# Neural-network predictions for real and hypothetical materials

ML-HSE06 hybrid DFT run on C₁₀H₁₂INO₆S in P1, triclinic finished: optical permittivity ε_opt = 2.74
ML-HSE06 hybrid DFT run on Fr₂CdSe₂ in Ibam, orthorhombic finished: optical permittivity ε_opt = 4.25